Estimates, from a fitted model

# ML-estimated melting point T_m [kelvins]; ML-estimated mean atomic volume [Å³]; ML-estimated energy of formation [eV/atom]; ML-estimated Debye θ [K]; ML-estimated total thermal conductivity [W/(m K)]
Ca3PBr3 (Pm-3m): 1482 29.0 -2.07 281 2.19
Na3SeBr: 1115 26.3 -1.45 253 1.77
PYS: 1853 19.60 -1.76 413 3.51
Li2O5: 565 9.71 -0.80 467 2.40
SrRh4Au2 (No. 136): 1678 17.48 -0.20 270 21.4
Eu6As6Br2O17: 1341 15.36 -2.46 314 3.07
SrSb3: 1024 31.3 -0.55 184 3.09
ordered Ba0.2Ca0.8Se: 2131 28.1 -2.29 284 3.82
TlZr3: 1838 22.2 -0.26 268 12.8
CsBa2F5: 1300 22.1 -3.81 226 1.44
Ca2TlCl7: 723 28.2 -1.96 173 0.96
ZrAlCu: 1508 16.65 -0.48 381 17.3
Sr2Zn(BO3)2: 1434 11.68 -2.89 402 2.14
NdGaS3: 1399 21.4 -1.67 303 1.29
Zn3SbSe4: 1233 24.9 -0.62 223 1.92
Cs0.92K0.08Cl: 883 36.3 -2.30 166 0.68
Na8PbO6: 1230 13.68 -1.52 405 3.50
CaZn: 930 26.4 -0.24 263 68
Al3Ni: 1269 14.56 -0.41 530 46.3
Cu10Si4Hg2Se13: 1082 20.9 -0.36 233 0.68
MgBe3Br8: 589 27.8 -1.36 156 1.41
K3LuCl6: 1033 30.6 -2.43 193 1.37
TiPd2.1W0.9: 1820 15.15 -0.35 312 22.2
Mg3CCl9: 571 23.4 -1.66 236 1.49
ZnFeF2: 1323 11.94 -1.98 381 4.11
CsDySe2: 1726 32.1 -1.98 203 1.60
YGa4: 1002 19.16 -0.47 292 21.9
SbSrTe3 (No. 14): 985 33.9 -0.80 170 0.56
SnPd0.01Pt0.99: 1514 19.69 -0.61 227 54
Pd2MnS3: 1202 18.14 -0.58 257 4.40
PbPd: 965 20.9 -0.36 168 31.6
MgIn3Bi9Te18S: 869 32.3 -0.29 151 0.51